Machine-learning estimates, not calculations

1. Pm-3n W(100) on P42/mnm RuO2(110): ML-estimated r2SCAN+rVV10 work of separation 4.18 J/m²
2. P2/c ScTaO4(010)/Pna21 MgSiN2(010) junction: ML-estimated r2SCAN+rVV10 work of separation 2.43 J/m²
3. Pbcn Mo2C(010) on Fm-3m Th(110): ML-estimated r2SCAN+rVV10 work of separation 3.79 J/m²
4. P-6m2 WC(11-20)/P6/mmm ThIr5(10-10) junction: ML-estimated r2SCAN+rVV10 work of separation 5.49 J/m²